{"formula": "Ge5 La8 P1", "sg": "#82", "xc": "ML-PBEsol", "predicted energy gap [eV]": 0.00}
{"formula": "Al10 Ru2 Zr1", "sg": "#63", "xc": "ML-r2SCAN", "predicted energy gap [eV]": 0.00}
{"formula": "Ba2NbZnFeO7", "sg": "P3m1", "xc": "ML-r2SCAN+U", "predicted energy gap [eV]": 2.51}
{"formula": "As2 Ni1 Ta1", "sg": "#62", "xc": "ML-r2SCAN", "predicted energy gap [eV]": 0.00}